Machine-learning estimates, not calculations

[surrogate HSE06] C (Fd-3m), nearest-neighbor pair of a palladium atom occupying a carbon site and indium in place of one carbon atom (remark: shallow levels aren't counted): ε(-1/-2) above the valence band maximum = 4.62 eV
[ML-estimated HSE06] monoclinic HfO2 (P21/c), oxygen interstitial beside a lithium interstitial (remark: shallow levels aren't counted): (+1/-1) level measured from the valence band maximum = 2.12 eV
[ML-HSE06] 4H-SiC, interstitial F next to interstitial N: complex binding energy, F_i(+1) + N_i(0) → F_i–N_i(+1) = 1.81 eV
[ML-HSE06] θ-Al2O3, Li_Al substitutional defect with one Be atom in an interstitial position as its nearest neighbour: binding energy for E_F pinned at mid-gap = 3.37 eV
[ML-r2SCAN] YF3 (Pnma), interstitially diffusing Au in charge state +3, orthorhombic: migration energy = 2.06 eV
[estimated HSE06] litharge-type SnO, single H interstitial adjacent to the Mg-on-Sn substitution: binding energy at E_F = mid-gap = 0.58 eV
[ML-HSE06] wurtzite GaN, Na substituting for Ga in the first coordination shell of S occupying one N site: binding energy (Fermi level at mid-gap) = 1.26 eV
[ML-predicted HSE06] rhombohedral LaAlO3, one Ta atom in place of a host La atom and Mg substituting for Al side by side: charge-conserving binding energy for Mg_Al(+1) + Ta_La(+2) → Mg_Al–Ta_La(+3) = 0.27 eV